Estimates for ideal, clean interfaces

1. interface between copper (111) and TiAl-terminated Ti₃AlN (001): surrogate r2SCAN+rVV10 (remark: this method has passed no lab check, and failed one on pairs that react) work of separation 3.1 J/m²